ZnCaPtO4 (space group Imma) was studied in ML-r²SCAN+U, where its m_h equals 1.9 m_e.
Within ML-r²SCAN, Rb2ThF6 (space group Immm) is found to have a m_h of 10 m_e.
indium orthoarsenate (space group I-4) was studied in ML-r²SCAN, without spin-orbit coupling, averaged at 300 K, over all directions, where its direction-averaged hole mass equals 8 m_e.
Within ML-r²SCAN, K2LiTaO4 (space group I-4) is found to have a m_h of 9 m_e.
Within ML-r²SCAN+rVV10, Ba2CaTe3 (space group Fddd) is found to have a m_h of 0.7 m_e.
Within ML-r²SCAN+rVV10, Cs4HfSe4 (space group I-42m) is found to have a m_h of 4 m_e.
Cs2CdMgCl6 (space group Fm-3m) was studied in ML-r²SCAN+rVV10, where its m_h equals 1.7 m_e.
Within ML-r²SCAN+rVV10, Rb2Po (space group Fm-3m) is found to have a m_h of 7 m_e.